This document contains no calculations or measurements, only machine-learned estimates of what each named method would give. Some random noise has been added.

The value we adopt for the surrogate r2SCAN+rVV10 work of separation (relaxed separated slabs minus the joined interface, per unit area, with the impurity on its preferred side) of Ir(001)/Fe2P-type Pd2Si(0001) with C at 0.60 monolayer coverage between film and substrate (remark: this method has passed no lab check, and failed one on pairs that react) is 2.31 J/m².
This section concerns a film of Ru(0001) on B-ended NbB2(0001) (aluminium diboride structure) with 0.22 ML of N at the interface (remark: not checked against measurements), whose relaxed separation work (lower of the values for leaving the impurity on the film or on the substrate) in surrogate r2SCAN is 2.7 J/m2.
Here the relaxed separation energy per unit area for Sr(111) on Ta2C(01-11) (anti-CdI2 structure) with 0.78 ML of N between them (remark: this method has passed no lab check, and failed one on pairs that react) is given by surrogate r2SCAN+rVV10 as 2.14 J/m2.
Modelling Mo(110) deposited over O at a coverage of 0.44 ML on HfO2(001) (tetragonal zirconia structure) (remark: this method failed a lab check: a work of adhesion's change between two substrates) with surrogate r2SCAN+rVV10, one finds that the relaxed adhesion energy (work per area to split the interface, minimized over which surface keeps the impurity) is 2.4 J/m2.
Property: relaxed separation work (lower of the values for leaving the impurity on the film or on the substrate); system: a film of Re(0001) on TiO2(101) (rutile structure) with 10.0 atoms/nm² of H at the interface (remark: this method failed a lab check: a work of adhesion's change between two substrates); surrogate r2SCAN+rVV10 value: 0.77 J/m2.
For the relaxed work of separation (cost per unit area of detaching the film, with the impurity on the more favourable face) for In(101) deposited over Cl at a coverage of 1.14 ML on Al-ended V2AlC(0001) (211 MAX structure) (remark: this method has passed no lab check, and failed one on pairs that react), the surrogate r2SCAN+rVV10 value is about 1.1 J/m².
Surrogate r2SCAN puts the impurity-modified work of separation for MoSi2(110) (molybdenum disilicide structure) covered first with B at a dose of 4.2e14 cm^-2 and then with Zn(0001) (remark: not checked against measurements) at 1.8 J/m2.
This section concerns the Ag(001)/CoSi2(111) (fluorite structure) junction incorporating O at 0.17 monolayer coverage (remark: not checked against measurements), whose impurity-modified work of separation in surrogate r2SCAN is 1.33 J/m2.
Within surrogate r2SCAN+rVV10, the separation energy per unit area (after relaxation, impurity kept on the side that minimizes the energy) for Sn(100) on C49-type TiSi2(010) with 2.7 atoms of N per square nanometre trapped beneath the film (remark: this method has passed no lab check, and failed one on pairs that react) comes to 1.12 J/m².
For a system consisting of Rh(001) on zircon-type ScPO4(100) with 1.8e14 atoms/cm² of C trapped beneath the film (remark: this method failed a lab check: a work of adhesion's change between two substrates), the surrogate r2SCAN+rVV10 work of separation (relaxed separated slabs minus the joined interface, per unit area, with the impurity on its preferred side) is 0.9 J/m².
Note on the Re(0001)/VB(111) (CrB structure) junction incorporating C impurities at 1.1e15 cm⁻² (remark: not checked against measurements): relaxed work of separation (cost per unit area of detaching the film, with the impurity on the more favourable face) with surrogate r2SCAN is about 4.3 J/m².
